A fitted model's guesses for known or invented materials (not calculations):

[ML-DFT (r2SCAN)] monoclinic NiGaK₂As₄O₁₄ in #3, at 300 K: median free path (heat carriers) = 7.2 nm
[ML-r2SCAN+rVV10] monoclinic rubidium indium diselenide in #15, at 300 K: median free path (heat carriers) = 9.2 nm
[ML-DFT (r2SCAN)] orthorhombic HgSrSiS₄ in #34, at 300 K: median free path (heat carriers) = 16.6 nm
[ML-r2SCAN+U] rhombohedral ordered Sr₀.₅Ca₀.₅Co₂O₄ in #166, at 300 K: median free path (heat carriers) = 25.7 nm